Estimated by a model fitted to DFT

The Ag_Hf-La_Hf pair in monoclinic HfO2 was studied in estimated HSE06 (remark: shallow levels aren't counted), where its transition level above valence band (-2/-3) equals 2.25 eV.